Surrogate-model predictions

Calculations on a film of CaCrO<sub>4</sub> (101) (I4<sub>1</sub>/amd) on GaF<sub>3</sub> (10-14) (R-3c) with ML-r2SCAN+rVV10 yield a work per unit area to separate the interface into two free surfaces of 1 J/m^2.
With ML-r2SCAN+rVV10, we obtain for Fm-3m Cu(110) on I41md TaP(001) a work per unit area to separate the interface into two free surfaces of 4 J/m^2.